Machine-learning estimates for materials that may not exist.

Q: What does ML-DFT (r2SCAN) give for a dilute solid solution of tin in In (indium) in I4/mmm?
A: The dissolution energy from the elemental solute is 0.41 eV.

Q: What does ML-HSE06+SOC give for the InSb<sub>0.0625</sub>As<sub>0.9375</sub>/Ga<sub>0.25</sub>In<sub>0.75</sub>As heterojunction on GaP(110) (remark: this method failed a lab check)?
A: The valence band discontinuity ΔE<sub>v</sub> (positive if higher in the first layer) is 0.22 eV.

Task: estimate the ML-DFT (r2SCAN) result for a BeNb electrode on amorphous Al<sub>2</sub>O<sub>3</sub> (remark: a learned potential made the glass; this method failed a lab check).
Answer: metal gate effective work function 3.81 eV

Q: What does ML-DFT (r2SCAN) give for TiSb2 on 6H-SiC(0001)?
A: The interfacial energy per unit area (γ<sub>int</sub>) is 1.71 J m-2.

Q: What does ML-DFT (r2SCAN) give for Li<sub>2</sub>CuVSe<sub>2</sub>S<sub>2</sub> in C2 (temperature: 300)?
A: The isotopically pure average lattice thermal conductivity at room temperature (r2SCAN, BTE) is 3.8 W m-1 K-1.

Q: What does ML-r²SCAN+rVV10 give for glassy Se<sub>0.85</sub>Mo<sub>0.15</sub> (remark: a learned potential made the glass)?
A: The mass density ρ<sub>m</sub> is 4.48 g/cm3.

Q: What does ML-DFT (r2SCAN) give for Ca<sub>6</sub>MgAl<sub>2</sub> in Immm?
A: The formation energy is -0.11 eV atom⁻¹.

Q: What does ML-DFT (r2SCAN) give for the (131) surface of MoV2 in Cmcm?
A: The workfunction is 4.63 eV.